Rough figures, taken from calculations and perturbed at random.

For a substitutional S impurity next to a substitutional S impurity (S_Si–S_Si) in diamond cubic Si, approximate HSE gives the binding energy (positive if they attract) (S_Si(+1) + S_Si(+1) → S_Si–S_Si(+2)) as 2.66 eV.
For a system consisting of a Hf-for-La substitution next to an O self-interstitial (Hf_La–O_i) in hexagonal La2O3 (P-3m1) (remark: the host may rearrange around Hf_La–O_i(-3)), the approximate HSE binding energy (positive if they attract) (Fermi level at the conduction band's bottom) is about 0.9 eV.
Going by approximate PBE0, the binding energy (positive if they attract) (Ti_Hf(+1) + Li_i(+1) → Ti_Hf–Li_i(+2)) for Ti on Hf's site next to interstitial Li in monoclinic HfO2 (P21/c) should be 0.5 eV.
For the binding energy (positive if they attract) (S_P(+1) + S_P(+1) → S_P–S_P(+2)) for a S-for-P substitution next to a S-for-P substitution (S_P–S_P) in cubic GaP, the approximate HSE value is about -0.43 eV.
In this work, the binding energy (positive if they attract) (Fermi level at the conduction band's bottom) for a C-for-O substitution next to a Sn-for-Ga substitution (C_O–Sn_Ga) in beta-Ga2O3 at the approximate HSE level is about 1.59 eV.
With approximate PBE0, the binding energy (positive if they attract) (H_i(-1) + H_i(-1) → H_i–H_i(-2)) for an interstitial H atom next to an interstitial H atom (H_i–H_i) in CaF2 (Fm-3m) is 0.26 eV.
The binding energy (positive if they attract) (Fermi level at the valence band's top) obtained with approximate HSE for a F-for-O substitution next to a Ga-for-Al substitution (F_O–Ga_Al) in θ-Al2O3 is 0.1 eV.
This section concerns a Hf-for-Y substitution next to a N-for-O substitution (Hf_Y–N_O) in bixbyite Y2O3, whose binding energy (positive if they attract) (Fermi level at mid-gap) in approximate HSE is 0.5 eV.
The approximate HSE result for the binding energy (positive if they attract) (Fermi level at the valence band's top) of a Mg-for-Al substitution next to a Zn-for-Al substitution (Mg_Al–Zn_Al) in alpha-Al2O3 (R-3c) is about -0.03 eV.
Approximate HSE binding energy (positive if they attract) (Al_Hf(-1) + Si_Hf(-2) → Al_Hf–Si_Hf(-3)) for Al on Hf's site next to Si on Hf's site in HfZrO4 (Pc, an ordered alloy) (remark: some electrons of Al_Hf–Si_Hf(-3) may be the host's own; some electrons of Si_Hf(-2) may be the host's own): 0.17 eV.
The approximate HSE prediction for the binding energy (positive if they attract) (Fermi level at the conduction band's bottom) of B on Mg's site next to Na on Mg's site in MgO (Fm-3m) (remark: some electrons of B_Mg(-2) may be the host's own) is about -0.1 eV.
In this work, the binding energy (positive if they attract) (Fermi level at mid-gap) for a Cl-for-Te substitution next to a Ga-for-Cd substitution (Cl_Te–Ga_Cd) in cubic CdTe at the approximate HSE level is -0.33 eV.
